{"formula": "As", "sg": "R-3m", "case": "dilute Rh solute", "xc": "ML-r2SCAN+rVV10", "E_sol relative to the pure solute element [eV]": 0.00}